Surrogate-model predictions

Compound	Symmetry	Case	Method	Remark	Result
HfZrO4	Pc	Y substituting for Hf adjacent to a single N atom replacing O, an ordered alloy	surrogate HSE06	shallow levels aren't counted	ε(+1/0) above the valence band maximum 1.98 eV
α-Al2O3	-	nearest-neighbor pair of a Ni_i interstitial and a Be atom occupying an Al site	estimated HSE06	shallow levels aren't counted	transition level above valence band (+3/+2) 0.33 eV